Machine-learning estimates, not calculations

Compound; Space group; System; Method; Remark; Result
GaAs; -; F_As–H_i complex; surrogate DFT-HSE06; -; association energy (isolated defects minus complex) for (F_As–H_i)[+1] formed from F_As[0] + H_i[+1] 1.96 eV
zinc-blende BAs; -; N_As–V_As complex; ML-DFT-HSE06; -; association energy (isolated defects minus complex) for (N_As–V_As)[+1] formed from N_As[0] + V_As[+1] 0.41 eV
SiC; F-43m; N migration by the vacancy mechanism, 3C, on Si's site, paired with a vacancy of Si, charge -1; ML-DFT-r2SCAN; -; migration barrier 5.36 eV
Ge; -; C_Ge–Zn_Ge complex; ML-predicted DFT-HSE06; -; association energy (isolated defects minus complex) for n-type limit, EF = Ec 0.4 eV
orthorhombic NiSi; Pnma, No. 62; H_i migration; ML-estimated DFT-r2SCAN; -; migration barrier 0.45 eV
Si; -; Au_Si–N_i complex; ML-DFT-HSE06; shallow levels aren't counted; transition level ε(+1/0) measured from the VBM 0.13 eV
cubic Sc2O3; Ia-3, No. 206; Ga_Sc–Fe_i complex; surrogate DFT-HSE06; -; association energy (isolated defects minus complex) for (Ga_Sc–Fe_i)[0] formed from Ga_Sc[0] + Fe_i[0] 0.47 eV
monoclinic InGaZnO4; P2/m, No. 10; Sc-on-Zn substitution adjacent to a vanadium interstitial defect, ordered alloy; ML-DFT-HSE06; shallow levels aren't counted; transition level ε(+4/+3) measured from the VBM 1.35 eV
alpha-Al2O3; -; Mg_Al–Na_Al complex; estimated DFT-HSE06; shallow levels aren't counted; transition level ε(+1/0) measured down from the CBM 7.39 eV
HfO2; P21/c; Co migration by the interstitial mechanism, monoclinic, charge +3; surrogate DFT-HSE06; -; migration barrier 3.74 eV
A-La2O3; -; Ga_La–V_O complex; surrogate DFT-HSE06; -; association energy (isolated defects minus complex) for (Ga_La–V_O)[+2] formed from Ga_La[0] + V_O[+2] 0.61 eV
beta-Ga2O3; -; Ag_Ga–Ca_Ga complex; estimated DFT-HSE06; -; association energy (isolated defects minus complex) for (Ag_Ga–Ca_Ga)[+1] formed from Ag_Ga[+1] + Ca_Ga[0] 0.54 eV
bixbyite In2O3; Ia-3, No. 206; Be_In–H_i complex; ML-predicted DFT-HSE06; -; association energy (isolated defects minus complex) for EF = Ev + Eg/2 1.11 eV
rhombohedral LaAlO3; -; Be_Al–Sr_La complex; ML-predicted DFT-HSE06; shallow levels aren't counted; transition level ε(0/−1) measured from the VBM 0.83 eV
alpha-quartz SiO2; P3221, No. 154; F_O–Sb_Si complex; surrogate DFT-HSE06; -; association energy (isolated defects minus complex) for (F_O–Sb_Si)[0] formed from F_O[+1] + Sb_Si[−1] 3.85 eV
tetragonal ZrO2; P42/nmc, No. 137; Mn_i migration, q = +1; ML-DFT-HSE06; -; migration barrier 2.1 eV
BN; F-43m; Ag on B's site next to a vacancy of N; surrogate DFT-HSE06; shallow levels aren't counted; transition level ε(+2/+1) measured from the VBM 0.69 eV
2H-WS2; P63/mmc; vacancy of W next to interstitial Cr; ML-predicted DFT-HSE06; shallow levels aren't counted; transition level ε(0/−1) measured from the VBM 0.5 eV
zircon-type HfSiO4; -; Ga_Si–V_Si complex; ML-estimated DFT-HSE06; shallow levels aren't counted; transition level ε(0/−1) measured from the VBM 1.31 eV
fluorite-type NiSi2; Fm-3m, No. 225; Na–vacancy pair moving on the Si sublattice; surrogate DFT-r2SCAN; -; migration barrier 2.1 eV
monoclinic HfZrO4; Pc, No. 7; B_Zr–N_O complex, ordered alloy; estimated DFT-HSE06; -; association energy (isolated defects minus complex) for (B_Zr–N_O)[−2] formed from B_Zr[−1] + N_O[−1] 0.19 eV
ZnSe; -; Sb_Zn–Cr_i complex; ML-predicted DFT-HSE06; -; association energy (isolated defects minus complex) for (Sb_Zn–Cr_i)[−1] formed from Sb_Zn[−1] + Cr_i[0] 0.58 eV
Si2N2O; Cmc21; Na on Si's site next to Sc on Si's site; estimated DFT-HSE06; -; association energy (isolated defects minus complex) for neutral defects 1.4 eV
wurtzite ZnO; P63mc; Ag on Zn's site next to Cd on Zn's site; surrogate DFT-HSE06; shallow levels aren't counted; transition level ε(+1/0) measured from the VBM 0.33 eV
WC-type TaN; P-6m2, No. 187; Y–vacancy pair moving on the N sublattice; ML-predicted DFT-r2SCAN; -; migration barrier 4.82 eV
α-quartz GeO2; -; Li_Ge–V_Ge complex; ML-predicted DFT-HSE06; shallow levels aren't counted; transition level ε(−1/−2) measured down from the CBM 1.87 eV
wurtzite BeO; P63mc, No. 186; Br_i migration, q = -1; ML-predicted DFT-r2SCAN; -; migration barrier 1.85 eV
2H-WSe2; P63/mmc; O on Se's site next to Ti on W's site; estimated DFT-HSE06; shallow levels aren't counted; transition level ε(−1/−2) measured from the VBM 0.73 eV
garnet Y3Al5O12; Ia-3d, No. 230; Ta_i migration, q = +5; ML-DFT-HSE06; -; migration barrier 2.15 eV
zircon (ZrSiO4); -; As_O–W_Zr complex; ML-predicted DFT-HSE06; -; association energy (isolated defects minus complex) for (As_O–W_Zr)[+3] formed from As_O[+1] + W_Zr[+2] 0.11 eV
Ta; Im-3m; Li migration by the vacancy mechanism, bcc, on Ta's site, paired with a vacancy of Ta; ML-DFT-r2SCAN; -; migration barrier 0.86 eV
beta-Si3N4; P63/m; P on Si's site next to Sn on Si's site; ML-DFT-HSE06; shallow levels aren't counted; transition level ε(+1/−1) measured from the VBM 3.58 eV